Estimated by a model fitted to DFT

Crystal & Theory & Remark & Result \\
\hline
orthorhombic Sb2Se3(100)/cubic K2Te(110) interface & ML-estimated r²SCAN+rVV10 & - & ideal work of separation (W_sep) 0.34 J/m^2 \\
La(111) in contact with CeO2(110) (fluorite structure) & ML-estimated r²SCAN+rVV10 & this method failed a lab check: a work of adhesion's change between two substrates & separation work 2.62 J/m^2 \\
rhombohedral Bi(01-12)/orthorhombic MoP2(010) interface & ML-estimated r²SCAN+rVV10 & - & ideal work of separation (W_sep) 1.01 J/m^2 \\
hexagonal Zr2InN(0001)/cubic Pt(111) interface & ML-estimated r²SCAN+rVV10 & - & ideal work of separation (W_sep) 5.94 J/m^2 \\
hexagonal Tl(0001)/cubic NbN(100) interface & ML-estimated r²SCAN+rVV10 & - & ideal work of separation (W_sep) 1.09 J/m^2 \\
TiO2(101) (I41/amd)/cubic NbFeSb(110) interface & ML-estimated r²SCAN+rVV10 & - & ideal work of separation (W_sep) 1.5 J/m^2 \\
orthorhombic NiB(110)/orthorhombic ZrGe2(010) interface & ML-estimated r²SCAN+rVV10 & - & ideal work of separation (W_sep) 4.02 J/m^2 \\
hexagonal Os(10-10)/tetragonal Ba4Sb2O(001) interface & ML-estimated r²SCAN+rVV10 & this method failed a lab check: work of separation & ideal work of separation (W_sep) 1.62 J/m^2 \\
tetragonal Nb5Ge3(101)/tetragonal TaO2(101) interface & ML-estimated r²SCAN+rVV10 & - & ideal work of separation (W_sep) 2.95 J/m^2 \\
tetragonal V5Si3(100)/cubic ThGe(100) interface & ML-estimated r²SCAN+rVV10 & - & ideal work of separation (W_sep) 2.92 J/m^2 \\
Na(110) in contact with SnO2(101) (rutile structure) & ML-estimated r²SCAN+rVV10 & this method failed a lab check: a work of adhesion's change between two substrates & separation work 2.12 J/m^2 \\
P-31m PbSb2O6(11-20) on Pnnm PtO2(100) & ML-estimated r²SCAN+rVV10 & - & ideal work of separation (W_sep) 1.47 J/m^2 \\